{"compound": "ZrSc8MnP7", "space_group": "No. 12", "method": "ML-r2SCAN", "remark": "probably metallic, and in good metals electrons carry most of the heat", "minimum lattice thermal conductivity [W/m-K]": 1.2}